## BaRu3Rh2 [Cmmm], (041) surface
ML-r²SCAN+rVV10 results
work function φ: 3.27 eV

## monoclinic MgMoO4 (magnesium molybdate) [P2/c, monoclinic]
ML-HSE06 results
optical permittivity ε_opt: 4.26

## LaSn3 on top of O-terminated diamond(100)
ML-r²SCAN results
interfacial energy per unit area (γ_int): -3.61 J/m²

## monoclinic Pb3Rh18Bi9Ti10 [Cm, monoclinic]
ML-r²SCAN results
E_f: -0.53 eV/atom